# A fitted model's guesses for materials that may not exist (not first-principles results)

We ran ML-r²SCAN+rVV10 on nickel monoaluminide (110)/Ta-ended ε-TaN-structured tantalum nitride (0001) (remark: this method failed a lab check) and found that its work of separation is 4.9 J/m².
We ran ML-r²SCAN+rVV10 on lanthanum(111)/β-gallia-structured alumina(100) (remark: this method failed a lab check) and found that its work of separation is 0.8 J/m².
We ran ML-r²SCAN+rVV10 on palladium(001)/Nb-ended Nb$_2$AlC(0001) (remark: this method failed a lab check) and found that its work of separation is 5.7 J/m².
We ran ML-r²SCAN+rVV10 on zinc(0001)/4H-structured silicon carbide (10−10) (remark: this method failed a lab check) and found that its work of separation is 2.1 J/m².
When nickel(001)/lithium tantalate (10−10) is calculated with ML-r²SCAN+rVV10 (remark: this method failed a lab check), the work of separation is 1.5 J/m².
We ran ML-r²SCAN+rVV10 on thallium(0001)/BaO-ended barium zirconate (001) (remark: this method failed a lab check) and found that its work of separation is 0.5 J/m².
When Cu(111) on ZrC(001) (rock salt structure) is calculated with ML-r²SCAN+rVV10 (remark: this method failed a lab check), the work of separation is 2.5 J/m².
When CuZn(110) on LaPO4(010) (monazite structure) is calculated with ML-r²SCAN+rVV10 (remark: this method failed a lab check), the work of separation is 0.5 J/m².
We ran ML-r²SCAN+rVV10 on indium(101)/niobium monoboride (010) (remark: this method failed a lab check) and found that its work of separation is 3.0 J/m².
We ran ML-r²SCAN+rVV10 on bismuth(0001)/gallium phosphate (01−12) (remark: this method failed a lab check) and found that its work of separation is 0.3 J/m².
We ran ML-r²SCAN+rVV10 on Li(110) on TiO2(110) (rutile structure) (remark: this method failed a lab check) and found that its work of separation is 2.5 J/m².
We ran ML-r²SCAN+rVV10 on Au(001) on Mg2SiO4(100) (olivine structure) (remark: this method failed a lab check) and found that its work of separation is 0.9 J/m².
When Zr(0001) on Sn-ended Zr2SnC(0001) (211 MAX structure) is calculated with ML-r²SCAN+rVV10 (remark: this method failed a lab check), the work of separation is 3.4 J/m².
We ran ML-r²SCAN+rVV10 on tin(100)/V-ended trivanadium silicide (111) (remark: this method failed a lab check) and found that its work of separation is 2.7 J/m².
We ran ML-r²SCAN+rVV10 on molybdenum(110)/C54-structured titanium disilicide (001) (remark: this method failed a lab check) and found that its work of separation is 4.6 J/m².
When copper(001)/potassium bromide (110) is calculated with ML-r²SCAN+rVV10 (remark: this method failed a lab check), the work of separation is 0.5 J/m².